Estimated by a model fitted to DFT

[surrogate r2SCAN+rVV10] P6/mmm SrPd5(10-10) on P-3m1 Ti2O(01-11): work of separation = 4.1 J/m²
[surrogate r2SCAN+rVV10] hexagonal NbN(10-10) grown on hexagonal NbAu2(11-20): work of separation = 2.4 J/m²